Neural-network predictions for real and hypothetical materials (not simulated directly).

ML-hybrid DFT (HSE06) predicts that the InLa3Po6(010) surface in Cmc2_1 (from the bulk band edges) has an ionization potential of 5.24 eV.
ML-DFT (r2SCAN) predicts that the MgP2(101) surface in P4_32_12 (from the bulk band edges) has an ionization potential of 5.22 eV.
ML-hybrid DFT (HSE06) predicts that the Sn2K2O3(001) surface in P4_2/nnm (from the bulk band edges) has an ionization potential of 2.90 eV.
ML-r2SCAN+U predicts that the AlCoCa2O5(10-1) surface in P2_1/c (from the bulk band edges) has an ionization potential of 5.38 eV.
ML-hybrid DFT (HSE06) gives the C16H20N8O8Zn(111) surface in P-1 (from the bulk band edges) an ionization potential of 6.81 eV.
ML-hybrid DFT (HSE06) gives the Y2BaTe2Se2(001) surface in P2/m (from the bulk band edges) an ionization potential of 2.78 eV.
ML-r2SCAN+rVV10 predicts that the YLa2Na3Se6(11-3) surface in C2/m (from the bulk band edges) has an ionization potential of 5.27 eV.
ML-hybrid DFT (HSE06) predicts that the ZrLu2O5(130) surface in Cmcm (from the bulk band edges) has an ionization potential of 6.63 eV.
ML-DFT (r2SCAN) predicts that the CaCdAsO4F(100) surface in P-1 (from the bulk band edges) has an ionization potential of 7.65 eV.
ML-DFT (r2SCAN) predicts that the magnesium aluminum oxide(201) surface in Pnma (from the bulk band edges) has an ionization potential of 7.76 eV.
ML-r2SCAN+U gives the CoBaF4(010) surface in Cmc2_1 (from the bulk band edges) an ionization potential of 6.35 eV.
ML-DFT (r2SCAN) predicts that the C4H8ErNO8(001) surface in P2_1 (from the bulk band edges) (remark: 4f levels left out) has an ionization potential of 7.17 eV.
ML-DFT (r2SCAN) predicts that the trilithium niobate(010) surface in P2/c (from the bulk band edges) has an ionization potential of 6.75 eV.
ML-DFT (r2SCAN) predicts that the Ta2O7C(001) surface in P2_1/c (from the bulk band edges) has an ionization potential of 8.84 eV.
ML-r2SCAN+rVV10 predicts that the calcium nitride chloride(0001) surface in R-3m (from the bulk band edges) has an ionization potential of 5.53 eV.
ML-r2SCAN+rVV10 gives the Zn6Te3SeS2(131) surface in C2/m (from the bulk band edges) an ionization potential of 5.36 eV.
ML-DFT (r2SCAN) gives the YSm3O6(110) surface in Ia-3 (from the bulk band edges) (remark: 4f levels left out) an ionization potential of 5.01 eV.
ML-DFT (r2SCAN) predicts that the As2Si2O7(010) surface in P2_1/c (from the bulk band edges) has an ionization potential of 7.12 eV.
ML-hybrid DFT (HSE06) gives the K4P3S4(100) surface in P-1 (from the bulk band edges) an ionization potential of 4.43 eV.
ML-hybrid DFT (HSE06) gives the (01-13) surface of Rb2HfF6 in P-3m1 (from the bulk band edges) an ionization potential of 10.37 eV.
ML-DFT (r2SCAN) predicts that the ordered In1.5Al0.5O3(010) surface in Cmc2_1 (from the bulk band edges) has an ionization potential of 7.68 eV.
ML-DFT (r2SCAN) gives the lead hafnium oxide(131) surface in Amm2 (from the bulk band edges) an ionization potential of 5.61 eV.
ML-hybrid DFT (HSE06) predicts that the (01-18) surface of LiErSe2 in R-3m (from the bulk band edges) (remark: 4f levels left out) has an ionization potential of 5.63 eV.
ML-DFT (r2SCAN) predicts that the Ba2IF3(001) surface in P4/nmm (from the bulk band edges) has an ionization potential of 7.10 eV.